Properties predicted by machine learning (not calculations)

amorphous Y2O3-HfO2-ZrO2 (molar ratio 24.2:48.4:27.3) | ML-r²SCAN+rVV10 (remark: a learned potential made the glass) | formation energy per atom (E_form) -3.77 eV atom⁻¹
amorphous Nb32W27Al22Hf19 oxide | ML-r²SCAN+rVV10 (remark: a learned potential made the glass) | formation energy per atom (E_form) -2.83 eV atom⁻¹
amorphous Si0.05C0.73H0.22 (ρ = 1.831 g/cm³) | ML-r²SCAN+rVV10 (remark: a learned potential made the glass) | formation energy per atom (E_form) 0.34 eV atom⁻¹
amorphous Se56Ge29As15 | ML-r²SCAN+rVV10 (remark: a learned potential made the glass) | formation energy per atom (E_form) -0.13 eV atom⁻¹
amorphous SiO2-Al2O3-P2O5 (molar ratio 86.4:10.8:2.8) | ML-r²SCAN+rVV10 (remark: a learned potential made the glass) | formation energy per atom (E_form) -2.96 eV atom⁻¹
amorphous Si53B25P17Al5 oxide | ML-r²SCAN+rVV10 (remark: a learned potential made the glass) | formation energy per atom (E_form) -2.75 eV atom⁻¹
amorphous Cu58P20Co14Hf8 | ML-r²SCAN (remark: a learned potential made the glass) | formation energy per atom (E_form) -0.18 eV atom⁻¹
amorphous C48Si52 (ρ = 2.468 g/cm³) | ML-r²SCAN+rVV10 (remark: a learned potential made the glass) | formation energy per atom (E_form) 0.30 eV atom⁻¹
amorphous Sn48Ga31Y21 oxide | ML-r²SCAN+rVV10 (remark: a learned potential made the glass) | formation energy per atom (E_form) -2.23 eV atom⁻¹
amorphous Hf oxynitride with 12% N | ML-r²SCAN+rVV10 (remark: a learned potential made the glass) | formation energy per atom (E_form) -3.47 eV atom⁻¹
amorphous Al0.5Si0.26Zr0.14Hf0.1O1.52N0.15 | ML-r²SCAN+rVV10 (remark: a learned potential made the glass) | formation energy per atom (E_form) -3.06 eV atom⁻¹
amorphous In2O3-La2O3-GeO2 (molar ratio 65.5:11.5:23) | ML-r²SCAN+rVV10 (remark: a learned potential made the glass) | formation energy per atom (E_form) -2.04 eV atom⁻¹
amorphous Hf85Ni9Na6 oxide | ML-r²SCAN+rVV10 (remark: a learned potential made the glass) | formation energy per atom (E_form) -3.58 eV atom⁻¹
amorphous Si24In17Te59 | ML-r²SCAN+rVV10 (remark: a learned potential made the glass) | formation energy per atom (E_form) -0.10 eV atom⁻¹
amorphous H45C25Si30 at 1.573 g/cm³ | ML-r²SCAN+rVV10 (remark: a learned potential made the glass) | formation energy per atom (E_form) -0.03 eV atom⁻¹
amorphous Si0.68Al0.32O1.12N0.48 | ML-r²SCAN+rVV10 (remark: a learned potential made the glass) | formation energy per atom (E_form) -2.38 eV atom⁻¹